{"formula": "Na4LiIn2AgSb4", "sg": "Ibam", "xc": "ML-DFT-HSE06", "estimated band gap [eV]": 0.59}
{"formula": "In in Co at 700 K", "xc": "ML-DFT-r2SCAN", "free energy of segregation to grain boundaries [eV]": -0.68}
{"formula": "amorphous La42In8Te28S22", "xc": "ML-r2SCAN with HSE06's shift", "remark": "a learned potential made the glass; this method failed a lab check", "estimated Tauc gap [eV]": 2.04}
{"formula": "Pa₂CeCaO₈", "sg": "I4̄m2", "xc": "ML-DFT-r2SCAN", "electronic permittivity": 5.67}
{"formula": "fcc Cu(110) contact on hexagonal SrAs(101̄0)", "xc": "ML-r2SCAN+rVV10 with HSE06 band edges", "remark": "this method failed a lab check", "electron barrier [eV]": -0.01}
{"formula": "CrMg₆S₆O₁₅", "sg": "P1", "case": "(101) facet", "xc": "ML-r2SCAN+rVV10", "ionization energy [eV]": 4.38}
{"formula": "glassy SiO₂-B₂O₃-CaO-Al₂O₃ (23.8 mol% CaO, 16.9 mol% B₂O₃ and 8.1 mol% Al₂O₃, balance SiO₂)", "xc": "ML-r2SCAN+rVV10", "remark": "a learned potential made the glass", "Young's modulus [GPa]": 60}
{"formula": "orthorhombic PdGe(011) covered by pyrite-type CuS₂(100)", "xc": "ML-r2SCAN+rVV10", "remark": "this method failed a lab check", "work of separation [J/m²]": 1.00}
{"formula": "Mg dissolved in Cu at 700 K", "xc": "ML-DFT-r2SCAN", "free energy of segregation to grain boundaries [eV]": -0.45}
{"formula": "IrNiBa₂", "sg": "R3m", "case": "(0001) facet", "xc": "ML-RPBE", "adsorption energy of H by RPBE [eV]": -0.40}
{"formula": "ruthenium", "sg": "P6₃/mmc", "case": "isolated S solute atom", "xc": "ML-DFT-r2SCAN", "heat of solution from its element [eV]": 1.65}
{"formula": "P63/mmc Ru(10-10) on P4/nmm Bi2OS2(001)", "xc": "ML-r2SCAN+rVV10 with HSE06 band edges", "remark": "this method failed a lab check", "electron barrier [eV]": -0.29}
{"formula": "amorphous Ti83Zr12Pb5 oxide", "xc": "ML-r2SCAN with HSE06's shift", "remark": "a learned potential made the glass; this method failed a lab check", "estimated Tauc gap [eV]": 3.94}
{"formula": "ScHf2Pd3", "sg": "Imma", "xc": "ML-DFT-r2SCAN", "plasma frequency [eV]": 4.39}
{"formula": "Ca8Zn2Ga5MoAu", "sg": "P42mc", "case": "(100) surface", "xc": "ML-DFT-r2SCAN", "work function [eV]": 2.98}
{"formula": "glassy MgO-SiO₂-Al₂O₃ (46.9 mol% SiO₂ and 4.2 mol% Al₂O₃, balance MgO)", "xc": "ML-DFT-r2SCAN", "remark": "a learned potential made the glass", "static dielectric constant": 7.15}